Approximate values from a learned model for real and hypothetical materials (not first-principles results):

When monoclinic BiTe8Ir2Pd3 [C2/m] is calculated with ML-r2SCAN meta-GGA, the T_D is 203 K.
When cubic Rb2SeF6 [Fm-3m] is calculated with ML-r2SCAN+rVV10, the T_D is 204 K.